Approximate values: calculated results with some random noise added.

What does approximate r²SCAN give for the upper bound on the migration barrier (in all three dimensions) of interstitial C (C$_{i}$) diffusion in zircon-type hafnium silicate (q = +4)? 2.29 eV.
The approximate r²SCAN+rVV10 with HSE06 band edges data give the valence offset (film less substrate) for the SiGe (110)/TbNiSb (110) heterojunction (remark: 4f levels left out) as 0.59 eV.
We report the approximate HSE06 metastable transition level above valence band (-1/-2) for B on Si's site next to Mg on Si's site in beta-Si3N4 (P63/m) as 0.93 eV.
Property: shift of the electron barrier; system: the phosphorus dopant occupying silicon site 19 (surrounded by 7 Ti, 1 Ge and 1 Si) in the film of an a-Ti$_{0.50}$(Si,Ge)0.50-on-Si$_{0.5}$Ge$_{0.5}$ contact (wide sample 3); approximate HSE06 (VASP, unrelaxed) value: about 0.0 eV.
Within approximate LDA (VASP, on a learned potential's structure, mesh ang: 32), the segregation energy per defect for a Σ11(113) grain boundary in iridium with silicon replacing the host atom at the small-volume site comes to -0.3 eV.
The approximate r²SCAN+rVV10 (VASP, on a learned potential's structure, coarse mesh) value of the segregation energy per defect for the Ru (11$\bar{2}$4) GB + S interstitial (site #2) is about -2.02 eV.
In the case of the baddeleyite-structured HfO$_{2}$ ($\bar{1}$11)/Ni (111) interface (remark: this method failed a lab check: a work of adhesion's change between two substrates), the work of separation from approximate r²SCAN+rVV10 is 1.13 J/m².
At the approximate r²SCAN+rVV10 level, the work of separation for a Ca$_{2}$Al$_{2}$O$_{5}$ (010)/ferroelectric orthorhombic HfO$_{2}$ (110) stack is about 2.31 J/m².
The binding energy (positive if they attract) (Sn_Si(0) + Cu_i(+1) → Sn_Si–Cu_i(+1)) for the Sn$_{Si}$–Cu$_{i}$ pair in low quartz (silica), according to approximate HSE06, is -0.07 eV.
The table lists the approximate r²SCAN segregation energy at the deepest site for Sr solute in Ru at 400 K as about -2.5 eV.
Approximate r²SCAN+rVV10 with HSE06 band edges puts the hole barrier for a TiAl (001)/InN (10$\bar{1}$0) stack (remark: this method failed a lab check: a barrier's change between two metals on one substrate) at 1.16 eV.
At the approximate HSE06 level, the binding energy (positive if they attract) (Fermi level at the valence band's top) for the C$_{Si}$–F$_{i}$ pair in 4H-silicon carbide (remark: the host may rearrange around C_Si–F_i(+1); C_Si–F_i can rearrange into a lower defect) is about 1.26 eV.
Q: What is the approximate r²SCAN+rVV10 with HSE06 band edges electron barrier from the lower sheet into the upper for PtTeSe/HfS$_{2}$ bilayer? A: -0.03 eV.
In this work, the segregation energy per defect for a (10$\bar{1}$1) grain boundary in ruthenium with interstitial carbon at both site 2 and site 3 at the approximate r²SCAN level is about -0.8 eV.
Note that the approximate PBE0 binding energy (positive if they attract) (Ge_Zr(+1) + Nb_Zr(+1) → Ge_Zr–Nb_Zr(+2)) for the Ge$_{Zr}$–Nb$_{Zr}$ pair in monoclinic zirconia (P2$_{1}$/c, monoclinic) is -0.13 eV.
